Learned estimates of DFT results for known or invented materials (not first-principles results)

We ran ML-r2SCAN+rVV10 and r2SCAN on RbScS2 (No. 166) and found that its Fröhlich coupling constant α for holes is 1.8. We ran ML-r2SCAN+rVV10 and r2SCAN on AlBiSCl2O (No. 157) and found that its Fröhlich coupling constant α for holes is 4. We ran ML-r²SCAN on SrLi2SiSe2Te2 (No. 5) and found that its Fröhlich coupling constant α for holes is 1.8. When Ca2V2O7 (C2/m) is calculated with ML-r²SCAN, the Fröhlich coupling constant α for holes is 5. We ran ML-r²SCAN on SrRb2SiSe2S2 (No. 5) and found that its Fröhlich coupling constant α for holes is 5. We ran ML-r²SCAN on BaPbSn (P3m1) and found that its Fröhlich coupling constant α for holes is 0.19. When Be3Ni3Te2O4 (No. 14) is calculated with ML-r²SCAN, the Fröhlich coupling constant α for holes is 0.8. When Ca3C3Te (P-6m2) is calculated with ML-r²SCAN, the Fröhlich coupling constant α for holes is 1.9. We ran ML-r²SCAN on KB2SbO6 (Pnnm) and found that its Fröhlich coupling constant α for holes is 8. We ran ML-r2SCAN+rVV10 and r2SCAN on LaBiSe2 (No. 8) and found that its Fröhlich coupling constant α for holes is 0.9. We ran ML-r²SCAN on TiAl7Te14Au8Se2 (No. 2) and found that its Fröhlich coupling constant α for holes is 0.8. We ran ML-r2SCAN+rVV10 and r2SCAN on AlGa2Bi3Br12Cl6 (No. 9) and found that its Fröhlich coupling constant α for holes is 9. We ran ML-r²SCAN on SrSc4O6F2 (P-1) and found that its Fröhlich coupling constant α for holes is 6. When CsHoZnTe3 (No. 63) is calculated with ML-r2SCAN+rVV10 and r2SCAN, the Fröhlich coupling constant α for holes is 1.5. We ran ML-r²SCAN on Sr2CaB8S12F6 (No. 152) and found that its Fröhlich coupling constant α for holes is 4. We ran ML-r2SCAN+rVV10 and r2SCAN on ZnIn2O2Te2 (C2) and found that its Fröhlich coupling constant α for holes is 0.9. We ran ML-r2SCAN+rVV10 and r2SCAN on SrCaZnAs2 (No. 36) and found that its Fröhlich coupling constant α for holes is 0.8. We ran ML-r²SCAN on Ca2Ga2O5 (No. 62) and found that its Fröhlich coupling constant α for holes is 4. When LuSbO3 (No. 160) is calculated with ML-r²SCAN, the Fröhlich coupling constant α for holes is 4. We ran ML-r2SCAN+rVV10 and r2SCAN on SnP2Se3S3 (No. 146) and found that its Fröhlich coupling constant α for holes is 1.1. When CaAg2SiS4 (No. 23) is calculated with ML-r²SCAN, the Fröhlich coupling constant α for holes is 1.5. When Na3LiH4S4O16 (No. 14) is calculated with ML-r²SCAN, the Fröhlich coupling constant α for holes is 18. When Na4GeO4 (No. 86) is calculated with ML-r²SCAN, the Fröhlich coupling constant α for holes is 12. When Sr2ZnTe3 (No. 62) is calculated with ML-r2SCAN+rVV10 and r2SCAN, the Fröhlich coupling constant α for holes is 1.6.